| Crystal | Symmetry | Method | Resistivity at 300 K [μΩ cm] |
|---|---|---|---|
| Mo1 V1 W14 | Cmmm | ML-r²SCAN | 5.3 |
| N9 Sr1 Y2 Zr6 | R-3m | ML-r²SCAN | 26.9 |
| Mn1 Rh3 Ru3 Ta1 | I41md | ML-r²SCAN | 29.2 |
| B5 Co1 Ti3 | P-62m | ML-r²SCAN | 22.6 |
| Al2 In1 Ni1 | R3m | ML-r²SCAN | 7.9 |
| Ca2 Pd2 Zn1 | Immm | ML-r²SCAN | 9.0 |
| Pt2 Rh5 | P2/m | ML-r²SCAN | 10.4 |
| Al12 Ir3 Ru1 Zr4 | Pmmn | ML-PBEsol + SOC | 56 |
| As1 Ca4 Cu4 Ga2 Nd1 | P-421m | ML-PBEsol | 56 |
| Fe1 Ir1 Ni1 V1 | Pmmm | ML-PBEsol | 13.0 |
| ditin trisulfide | P-3m1 | ML-r²SCAN | 87 |
| Ni3As2 | Ibam | ML-r²SCAN | 26.3 |